A fitted model's guesses for real and hypothetical materials (not simulated directly):

crystal; symmetry; system; functional; migration energy [eV]
Mo5Al8; I-43m; Al migration by the vacancy mechanism, path: the easiest; ML-r²SCAN on a learned potential's paths; 0.44
YSc4Ge4; P42/nmc; migration of the germanium interstitial, path: the easiest; ML-r²SCAN on a learned potential's paths; 0.61
La2O3; Cmc21; V_{La} migration, ion charge: 3, path: the easiest; ML-r²SCAN on a learned potential's paths; 1.71
BaBiO(AlO3); Pnma; V_{Ba} migration, ion charge: 2, path: the easiest; ML-r²SCAN on a learned potential's paths; 2.55
W7Ti; Im-3m; V_{W} migration, path: the easiest; ML-r²SCAN on a learned potential's paths; 2.24
AgBiS2; I41/amd; V_{Bi} migration, ion charge: 2, path: the easiest; ML-HSE06 on a learned potential's paths; 0.99
Sr3SnSe4; P63/mmc; Se migration by the interstitial mechanism, path: the easiest; ML-HSE06 on a learned potential's paths; 0.59
ScNbO4; P2/c; Sc migration by the vacancy mechanism, charge: 3, path: the easiest; ML-r²SCAN on a learned potential's paths; 2.34
Cu2CdSnTeSe3; Cm; migration of the copper interstitial, ion charge: 1, path: the easiest; ML-r²SCAN on a learned potential's paths; 0.22
VNiGe; Pnma; Ni migration by the interstitial mechanism, path: the easiest; ML-r²SCAN on a learned potential's paths; 0.71
NaTaInNi2Mo8; P4/m; migration of the sodium interstitial, path: the easiest; ML-r²SCAN on a learned potential's paths; 0.19
MgS; P63mc; migration of the magnesium interstitial, ion charge: 2, path: the easiest; ML-r²SCAN+rVV10 on a learned potential's paths; 0.83
K3Ag; Fm-3m; Ag migration by the vacancy mechanism, path: the easiest; ML-r²SCAN on a learned potential's paths; 0.69
Y3V4CoO16; I41/amd; v_{Y} migration, ion charge: 3, path: the easiest; ML-HSE06 on a learned potential's paths; 2.63
C14H11NO4S; P-1; V_{S} migration, ion charge: 2, path: the easiest; ML-r²SCAN on a learned potential's paths; 1.66
ZrTi7Ni17O33; Cmcm; V_{Ni} migration, ion charge: 2, path: the easiest; ML-HSE06 on a learned potential's paths; 1.32
Cu2HgGeTe4; I-42m; V_{Cu} migration, ion charge: 1, path: the easiest; ML-r²SCAN on a learned potential's paths; 0.98
CaLa2O4; Pnma; migration of the oxygen interstitial, ion charge: -2, path: the easiest; ML-HSE06 on a learned potential's paths; 0.85
NbC2; I4/mmm; Nb migration by the vacancy mechanism, path: the easiest; ML-r²SCAN on a learned potential's paths; 2.83
K3Sr2RuO6; C2/m; migration of the oxygen interstitial, ion charge: -2, path: the easiest; ML-r²SCAN on a learned potential's paths; 1.02
SrO2; I4/mmm; Sr migration by the vacancy mechanism, charge: 2, path: the easiest; ML-r²SCAN on a learned potential's paths; 1.24
Hf3MgRu2; P4/mmm; V_{Hf} migration, path: the easiest; ML-r²SCAN on a learned potential's paths; 1.81
Y3Co2Si3; Cmcm; migration of the yttrium interstitial, path: the easiest; ML-r²SCAN on a learned potential's paths; 0.82
Ca6AuAl2; P42/mnm; migration of the calcium interstitial, path: the easiest; ML-r²SCAN on a learned potential's paths; 0.11